* Ca2Li4MgN6Si2 (C2/m), B_{Mg}, under the most favorable growth conditions for the defect: ML-r2SCAN with HSE06 band edges (remark: further charges may be stable) energy of defect formation with the Fermi level at the gap centre 2.1 eV